formula & symmetry & functional & predicted onset above band gap [eV] \\
\hline
SnF6 & Pnma & ML-r2SCAN+rVV10 shifted to the HSE06 gap & 0.26 \\
K4Li4Zn4Se7S & I-4m2 & ML-r2SCAN shifted to the HSE06 gap & 0.07 \\
Rb3NaI4 & I4/mmm & ML-r2SCAN shifted to the HSE06 gap+SOC & 0.05 \\
C12H34Cl6O14Eu2 & P-1 & ML-r2SCAN+rVV10 shifted to the HSE06 gap & 0.02 \\
Sr2YMnO5 & P-42m, no. 111 & ML-r2SCAN+U shifted to the HSE06 gap & 0.18 \\
BaSr2MoN4 & Pmn21, no. 31 & ML-r2SCAN shifted to the HSE06 gap & 0.26 \\
MnScInTe3 & Cmcm, no. 63 & ML-r2SCAN+rVV10 shifted to the HSE06 gap & 0.31 \\
C6H10Cl6O2 & Cm, no. 8 & ML-r2SCAN+rVV10 shifted to the HSE06 gap & 0.13 \\
Li2Cd2Te2S & P21, no. 4 & ML-r2SCAN+rVV10 shifted to the HSE06 gap & 0.09 \\
K6Mn2Ag2I3Cl9 & P-4m2, no. 115 & ML-r2SCAN+U+rVV10 shifted to the HSE06 gap & 0.47 \\
Cs2TlZn2F7 & I4/mmm & ML-r2SCAN shifted to the HSE06 gap & 0.29 \\
Na2LiNpBr6 & R3, no. 146 & ML-r2SCAN+rVV10 shifted to the HSE06 gap & 0.71 \\
BiTi2NbO8 & C2/m, no. 12 & ML-r2SCAN shifted to the HSE06 gap & 0.42 \\
SrAcBiTe & R3m & ML-r2SCAN+rVV10 shifted to the HSE06 gap & 0.48 \\
KTl(SH)2 & I4/m, no. 87 & ML-r2SCAN+rVV10 shifted to the HSE06 gap & 0.22 \\
NaBiF4 (sodium bismuth fluoride) & P4/mmm, no. 123 & ML-r2SCAN shifted to the HSE06 gap+SOC & 0.86 \\